Machine-learning estimates, not calculations

With ML-HSE06, we obtain for Zr occupying one Hf site and a single Ba atom replacing Hf on neighbouring sites in HfO2 (space group Pca21) a binding energy (Fermi level at the conduction band's bottom) of -0.37 eV.
Calculations on a complex of Zn at an In site and an extra, interstitial Cr atom in bixbyite In2O3 (space group Ia-3) with estimated HSE06 yield a binding energy (Fermi level at the conduction band's bottom) of 1.06 eV.
With surrogate HSE06, we obtain for a Se_Si substitution beside Ge replacing a Si atom in 4H-SiC a charge-conserving binding energy for Ge_Si(0) + Se_Si(+2) → Ge_Si–Se_Si(+2) of -0.02 eV.
Calculations on Li on Ge's site next to N on O's site in quartz-type GeO2 with ML-predicted HSE06 yield a pair binding energy at total charge -2 of 1.37 eV.
Calculations on a complex of substitutional Si on the Zr sublattice and a Li_i interstitial in monoclinic ZrO2 with ML-predicted HSE06 yield a binding energy in the neutral charge state of 1.3 eV.
Calculations on Fe at an interstitial site and an extra H atom between lattice sites on neighbouring sites in Si-I with surrogate HSE06 yield a reaction energy gain for Fe_i(0) + H_i(+1) → Fe_i–H_i(+1) of 0.71 eV.
With ML-HSE06, we obtain for a complex of Na at a Zn site and Na at a Zn site in InGaZnO4 (space group P2/m) (an ordered alloy) an energy gain upon Na_Zn(-1) + Na_Zn(-1) → Na_Zn–Na_Zn(-2) of -0.39 eV.
With estimated HSE06, we obtain for a complex of a Be atom at an interstitial site and a Cu interstitial in SiGe, ordered as zinc blende (the real alloy is random) a binding energy with the Fermi level at the conduction band's bottom of 0.58 eV.
Calculations on an extra, interstitial potassium atom beside a V_Al vacancy in alpha-Al2O3 (space group R-3c) with ML-estimated HSE06 yield a binding energy for E_F pinned at the valence band's top of 0.64 eV.
With surrogate HSE06, we obtain for Cl on Se's site next to Sn on W's site in bulk 2H-WSe2 an energy gain upon Cl_Se(+1) + Sn_W(-2) → Cl_Se–Sn_W(-1) of 1.35 eV.
With estimated HSE06, we obtain for the Sb_Ge-Cr_i pair in diamond-cubic Ge (space group Fd-3m) a binding energy (Fermi level at mid-gap) of -0.18 eV.
Calculations on the nearest-neighbour configuration of the Si_C substitutional defect and N occupying one C site in C (space group Fd-3m) with surrogate HSE06 yield a binding energy of the neutral pair of 1 eV.
Calculations on Al on Hf's site next to C on O's site in hafnon, HfSiO4 with ML-HSE06 yield a binding energy with pair and constituents neutral of 3.46 eV.
With ML-estimated HSE06, we obtain for the nearest-neighbour configuration of substitutional Br on the O site and Li occupying one La site in hexagonal La2O3 (space group P-3m1) a binding energy (positive if they attract) (Br_O(-1) + Li_La(-2) → Br_O–Li_La(-3)) of 0.86 eV.
With estimated HSE06, we obtain for the first-neighbour pair formed by P substituting for N and one O atom in an interstitial position in wurtzite GaN (space group P63mc) a stabilization energy of the pair in P_N(+1) + O_i(+1) + h⁺ → P_N–O_i(+3) of 2.08 eV.
With ML-HSE06, we obtain for the W-on-Hf substitution as a nearest neighbour of Cd occupying one Hf site in Hf0.5Zr0.5O2 in hafnia's polar orthorhombic form, with Hf and Zr in alternate (001) planes a stabilization energy of the pair in Cd_Hf(-1) + W_Hf(+2) → Cd_Hf–W_Hf(+1) of 0.65 eV.
Calculations on interstitial H next to interstitial N in wurtzite AlN (space group P63mc) with surrogate HSE06 yield a binding energy associated with H_i(-1) + N_i(-1) → H_i–N_i(-2) of 0.43 eV.
Calculations on interstitial H next to interstitial N in anatase TiO2 with surrogate HSE06 yield a charge-neutral pair binding energy of 1.63 eV.
With ML-predicted HSE06, we obtain for a complex of a single Ga vacancy and the In_Ga substitutional defect at nearest-neighbour separation in zinc-blende GaP (space group F-43m) a pair binding energy for a Fermi level at mid-gap of 0.15 eV.
With estimated HSE06, we obtain for a complex of boron in place of one gallium atom and molybdenum at a gallium site in β-Ga2O3 a binding energy for B_Ga(0) + Mo_Ga(+1) → B_Ga–Mo_Ga(+1) of 0.22 eV.
Calculations on interstitial Na immediately neighbouring Sr occupying one Si site in α-quartz SiO2 with surrogate HSE06 yield an association energy for Sr_Si(0) + Na_i(+1) → Sr_Si–Na_i(+1) of 1.18 eV.